InAsS3 (R3m) was studied in ML-optB86b-vdW, where its estimated bandgap equals 0.82 eV.

Within ML-r²SCAN+rVV10, C₆H₅AgN₂O₂S (P2₁2₁2₁, No. 19) is found to have an estimated bandgap of 2.66 eV.

triclinic titanium manganese copper oxide (TiMn<sub>2</sub>Cu<sub>2</sub>O<sub>11</sub>) (P1, #1) was studied in ML-r²SCAN+rVV10, where its estimated bandgap equals 0.46 eV.

Within ML-r²SCAN+rVV10, monoclinic cesium zirconium selenide (Cs<sub>4</sub>Zr<sub>3</sub>Se<sub>14</sub>) (C2/m, #12) is found to have an estimated bandgap of 1.37 eV.